Zr9H2N4 [P-3c1], (01-13) surface
functional: ML-r²SCAN
work function: 3.14 eV

V2Ru3Zn [P4/mmm], neutral Zn vacancy, Zn-rich
functional: ML-r²SCAN
formation energy: 2.08 eV